{"formula": "BaSrTi2O6(100) [perovskite (110)]/AgLaOS(001) stack", "xc": "ML-r²SCAN+rVV10 with HSE06 band edges", "valence band discontinuity ΔEv (positive if higher in the film) [eV]": -2.27}